Neural-network predictions for real and hypothetical materials (not calculations).

[ML-HSE06] Ge12Ni7O32Rb2 (space group P3m1, No. 156): predicted band gap = 3.83 eV
[ML-r²SCAN+rVV10 with HSE06 band edges] single-layer GaS on an AuIn2(111) electrode (remark: this method failed a lab check): electron barrier = 0.60 eV
[ML-r²SCAN+rVV10] rhombohedral ZnTiO3(10-14)/monoclinic Nb2O5(100) interface (remark: this method failed a lab check): work of separation = 1.53 J/m²
[ML-r2SCAN] Ga2O16P5Rb (space group Fdd2, No. 43): shear modulus = 41.5 GPa
[ML-r²SCAN+rVV10 on a learned potential's paths] OSb2Sr4 (space group I4/mmm, No. 139), interstitial Sr (Sr(i)) diffusion, ion charge: 2, path: the easiest: migration barrier = 0.75 eV
[ML-r2SCAN] amorphous Al64Se27Ta9 oxide (remark: a learned potential made the glass): predicted gap with tail states = 3.52 eV
[ML-r²SCAN+rVV10 with HSE06 band edges] hexagonal MoS2(0001) with a perovskite PrScO3(100) overlayer (remark: 4f levels left out): valence offset (film less substrate) = -1.30 eV
[ML-r2SCAN] Mg4VSc5 (space group P4/mmm): bulk modulus = 52 GPa
[ML-r²SCAN+rVV10 on a learned potential's paths] AuRb2Sb (space group R3, No. 146), V(Rb) migration, ion charge: 1, path: the easiest: migration barrier = 0.23 eV
[ML-HSE06] Mo2Nb2O14W (space group C2/c, No. 15): electronic permittivity = 4.60
[ML-r²SCAN with HSE06 band edges] Lu2O11Ti4 (space group C2/c, No. 15), H at an interstitial site (H(i)), in the growth that favours it most (remark: further charges may be stable): formation energy with Fermi level in mid gap = -0.02 eV
[ML-r2SCAN] amorphous As49Ge11Se40 (remark: a learned potential made the glass): static dielectric constant = 11.6